Surrogate-model predictions

With surrogate HSE06, we obtain for a nearest-neighbor pair of a Zn_Ga substitution and Mn substituting for Ga in wurtzite GaN (remark: shallow levels aren't counted) a transition level above valence band (0/-1) of 1.33 eV.
With ML-HSE06, we obtain for the nearest-neighbour pair of the V_C defect and one P atom in place of a host C atom in 4H-SiC (remark: shallow levels aren't counted) a thermodynamic +3/+1 level above the valence band of 1.09 eV.
With surrogate HSE06, we obtain for the 1NN complex of the O_i defect with substitutional B on the Hf site in monoclinic HfO2 (remark: shallow levels aren't counted) a transition level above valence band (+1/0) of 1.32 eV.
With surrogate HSE06, we obtain for Mg on Si's site next to interstitial O in α-quartz SiO2 (remark: shallow levels aren't counted) a ε(+1/0) referenced to the valence band edge of 1.37 eV.
With ML-predicted HSE06, we obtain for the Li_i defect next to an interstitial Si atom in diamond cubic Si (remark: shallow levels aren't counted) an energy of the +1/0 transition above the valence band top of 0.6 eV.
Calculations on the Li_Al substitutional defect as a nearest neighbour of substitutional N on the O site in α-Al2O3 with surrogate HSE06 (remark: shallow levels aren't counted) yield a -1/-2 level relative to the VBM of 2.58 eV.
With estimated HSE06, we obtain for a complex of Au on the Si sublattice and a single As atom replacing Si at nearest-neighbour separation in zinc-blende SiGe (F-43m) (an ordered alloy) (remark: shallow levels aren't counted) a ε(+1/0) above the valence band maximum of 0.12 eV.
With ML-predicted HSE06, we obtain for a single Li interstitial and the Ga_i defect side by side in zinc-blende GaAs (remark: shallow levels aren't counted) a position of the +4/+2 level above the VBM of 0.04 eV.
With surrogate HSE06, we obtain for the nearest-neighbour configuration of one Se atom in place of a host O atom and Si occupying one O site in monoclinic Ga2O3 (remark: shallow levels aren't counted) a transition level for 0/-1 relative to the VBM of 3.81 eV.
Calculations on a complex of beryllium on the indium site and yttrium in place of one indium atom in InGaZnO4 (P2/m) (an ordered alloy) with estimated HSE06 (remark: shallow levels aren't counted) yield a ε(+1/0) above the valence band maximum of 0.47 eV.
Calculations on the Cu_Sc-Mo_Sc complex in bixbyite Sc2O3 with estimated HSE06 (remark: shallow levels aren't counted) yield a thermodynamic charge transition level (-2/-3) from the valence band of 5.41 eV.
Calculations on a Cu interstitial beside C on the O site in wurtzite ZnO with estimated HSE06 (remark: shallow levels aren't counted) yield a ε(+2/+1) referenced to the valence band edge of 0.82 eV.
With estimated HSE06, we obtain for the O_N substitutional defect immediately neighbouring interstitial Mn in wurtzite AlN (remark: shallow levels aren't counted) an energy of the +3/+2 transition above the valence band top of 1.31 eV.
With surrogate HSE06, we obtain for a C atom occupying a Zr site next to F in place of one O atom in HfZrO4 (Pc) (an ordered alloy) (remark: shallow levels aren't counted) a thermodynamic -3/-5 level above the valence band of 5.11 eV.